Calculated results with some random noise added

crystal, symmetry, system, method, remark, result
bixbyite Sc2O3, -, 1NN complex of N substituting for O with the N-on-O substitution, approximate HSE06, -, neutral-state association energy 1.42 eV
"Hf0.5Zr0.5O2 in hafnia's polar orthorhombic form, with Hf and Zr in alternate (001) planes", -, single W atom replacing Hf and a single Y atom replacing Zr on neighbouring sites, approximate HSE06, -, binding energy (attraction positive) for W_Hf(+1) + Y_Zr(-1) → W_Hf–Y_Zr(0) 0.5 eV
wurtzite GaN, P63mc, Mn on Ga's site next to Sc on Ga's site, approximate HSE06, -, binding energy (positive if they attract) (Fermi level at mid-gap) -0.13 eV
alpha-quartz SiO2, -, "silicon vacancy paired with an extra, interstitial hydrogen atom", approximate HSE06, v_Si–H_i(-1) may not be converged, "0/-1 level, VBM-referenced 3.5 eV"